Estimated by a model fitted to DFT

Q: What does ML-estimated r2SCAN+rVV10 give for Fm-3m CaF<sub>2</sub>(110) on a Pnma NdGaO<sub>3</sub>(001) substrate?
A: The work of separation is 1.26 J/m².

Task: estimate the ML-estimated r2SCAN+rVV10 result for Pm-3m YMg(111) on Fm-3m Th(100).
Answer: work of separation 1.81 J/m²

Q: What does ML-estimated r2SCAN+rVV10 give for P6<sub>3</sub>/mmc WSe<sub>2</sub>(0001) on a P6<sub>3</sub>/mmc InGaO<sub>3</sub>(0001) substrate?
A: The work of separation is 0.26 J/m².

Task: estimate the ML-estimated r2SCAN+rVV10 result for P4/mmm CuAu(101) on a P-3m1 PtTe<sub>2</sub>(0001) substrate.
Answer: work of separation 1.08 J/m²